# Learned estimates of DFT results for possibly hypothetical materials (not simulated directly)

formula  space group  functional  remark  result
KMn2F7  Cmce  ML-r²SCAN+U  -  hole eff. mass 3 m_0
Mg2Er/AlN (10-10) interface  -  ML-r²SCAN with HSE06 band edges  this method failed a lab check; 4f levels left out  electron injection barrier 2.5 eV